ordered Cd0.5Zn0.5S in R3m by ML-r²SCAN -> r2SCAN high-frequency relative permittivity 5.51
LiScCl4 in Pbcn by ML-r²SCAN -> r2SCAN high-frequency relative permittivity 3.22
Tl2BeZnInTa3O14 in P-1 by ML-r²SCAN -> r2SCAN high-frequency relative permittivity 5.41
yttrium sulfate (Y2(SO4)3) in C2/c by ML-HSE06 -> electronic contribution to the dielectric constant 2.58